Machine-learning estimates, not calculations

Formula  Space group  System  Functional  Remark  E(2+/3+) - E_VBM [eV]
hafnia  Pca21, No. 29  O-site vacancy neighboring a Mn atom occupying a Hf lattice site (V_O–Mn_Hf)  estimated hybrid DFT (HSE06)  shallow levels aren't counted  0.97